Ca2In5Pb [Pbam] by ML-r²SCAN -> reflectance at a wavelength of 650 nm 83.3 %
Ba4Si4SnPd7Pt2 [I4/mmm, tetragonal] by ML-r²SCAN -> reflectance at a wavelength of 650 nm 50.7 %